Ca6InCr(BO3)6 (space group R-3) by ML-HSE06 → αe 34.1 Å³ per formula unit
V4Mg3Cu (space group P4/mmm) by ML-r2SCAN → elastic anisotropy index Aᵁ 0.94
Dy2Fe12P7 (space group Pm) by ML-r2SCAN → worst-axis resistivity scaling figure of merit ρ0 × λ 69 ×10⁻¹⁶ Ω m²
La2Ni2In3 (space group Cmcm) by ML-r2SCAN → interband imaginary permittivity ε″ at 1 eV 31.1
CrFeMo3O8 (space group P-1) by ML-r2SCAN+U → magnetic moment 0.001 μB/atom
Y2Ni4InGa3 (space group P-4m2) by ML-r2SCAN → worst-axis resistivity scaling figure of merit ρ0 × λ 18.8 ×10⁻¹⁶ Ω m²
Rb2NaGaBr6 (space group Fm-3m) by ML-r2SCAN+rVV10 shifted to the HSE06 gap → Abbe no. 22.3
LiCaNbCl3F3 (space group P31m) by ML-r2SCAN → maximum ωLO(Γ) 564 cm⁻¹
HfAu5 (space group Cmmm) by ML-r2SCAN → max. plasma freq. 5.69 eV
P3Ir4W12N (space group Pm-3n) by ML-r2SCAN → reflectance at 650 nm 60.7 %
cubic NbO(100) with a hexagonal Ti2GaC(0001) overlayer by ML-r2SCAN+rVV10 → Φ(film) − Φ(substrate) 1.46 eV
Ba4Pd3Ge (space group Pmm2) by ML-r2SCAN → volume-normalised absorption cross-section of a small spherical particle in water over 400–700 nm 19.1 μm²/μm³
Al2Ti2O7 (space group C2/m), (0 1 0) surface plane by ML-r2SCAN → average surface stress (fxx + fyy)/2 (positive in tension) 0.76 N/m
C24H16HgMn2N4O6Sb2 (space group P-1) by ML-r2SCAN+rVV10 shifted to the HSE06 gap → direct optical absorption onset E_onset at 1 μm⁻¹ 3.08 eV
BeAl10O16 (space group R3m) by ML-r2SCAN → maximum thickness-shear electromechanical coupling coefficient k² 0.4 %
Pd2In2O7 (space group P3m1), at 300 K by ML-r2SCAN → κ-weighted median phonon relaxation time 23.3 ps